Learned estimates of DFT results for known or invented materials (not simulated directly).

KH₂Pd₉O₁₂ (space group P4/mmm, #123), (001)-oriented surface / ML-r2SCAN / work function φ 3.0 eV
LaPt4Ga (space group Cmmm), (041) surface / ML-r2SCAN / work function φ 4.2 eV
V₆MnGa (space group R-3m, #166), (10-17)-oriented surface / ML-r2SCAN / work function φ 4.0 eV
molybdenum nickel boride (space group P4/mbm, #127), (201)-oriented surface / ML-r2SCAN / work function φ 4.8 eV
TaNb₆Au (space group Pm-3, #200), (111)-oriented surface / ML-r2SCAN / work function φ 3.8 eV
W₄Al₁₇ (space group C2/c, #15), (201)-oriented surface / ML-r2SCAN / work function φ 4.3 eV
Sc₄Co₂Ni (space group R-3m, #166), (01-15)-oriented surface / ML-r2SCAN / work function φ 3.3 eV
MgRuGa (space group P4/nmm, #129), (001)-oriented surface / ML-r²SCAN+rVV10 / work function φ 3.3 eV